# Values estimated by a neural network for known or invented materials (not calculations)

monoclinic MnCl4 in C2/c; ML-r2SCAN+U+rVV10; predicted band gap: 0.6 eV
monoclinic C14H15FeAlO2 in P21; ML-r2SCAN+rVV10; predicted band gap: 3.3 eV